At the ML-DFT (r2SCAN) level, a-Al2O3 covered by Cd3Pt (remark: a learned potential made the glass) shows an unrelaxed W_sep of 0.73 J m-2. At the ML-DFT (r2SCAN) level, Tc3Al on amorphous Al2O3 (remark: a learned potential made the glass) shows an unrelaxed W_sep of 1.93 J m-2. At the ML-DFT (r2SCAN) level, a-HfO2 covered by Hf3Re (remark: a learned potential made the glass) shows an unrelaxed W_sep of 3.70 J m-2. According to ML-DFT (r2SCAN), Ti3Al on amorphous HfSiO4 (remark: a learned potential made the glass) has an unrelaxed W_sep of 2.46 J m-2. At the ML-DFT (r2SCAN) level, a-HfO2 covered by crystalline NiZn (remark: a learned potential made the glass) shows an unrelaxed W_sep of 1.12 J m-2. According to ML-DFT (r2SCAN), a-ZrO2 covered by IrPt (remark: a learned potential made the glass) has an unrelaxed W_sep of 1.64 J m-2. According to ML-DFT (r2SCAN), crystalline Ta3Ni on amorphous Al2O3 (remark: a learned potential made the glass) has an unrelaxed W_sep of 3.27 J m-2. According to ML-DFT (r2SCAN), a-SiO2 covered by AgZn (remark: a learned potential made the glass) has an unrelaxed W_sep of 0.10 J m-2. According to ML-DFT (r2SCAN), a-SiO2 covered by largely disordered Tl3Ni (remark: a learned potential made the glass) has an unrelaxed W_sep of 0.15 J m-2. According to ML-DFT (r2SCAN), Lu3Si on amorphous ZrO2 (remark: a learned potential made the glass) has an unrelaxed W_sep of 4.55 J m-2. At the ML-DFT (r2SCAN) level, a-SiO2 covered by Fe3Os (remark: a learned potential made the glass) shows an unrelaxed W_sep of 1.32 J m-2. At the ML-DFT (r2SCAN) level, a-ZrO2 covered by largely disordered LuZn (remark: a learned potential made the glass) shows an unrelaxed W_sep of 4.37 J m-2.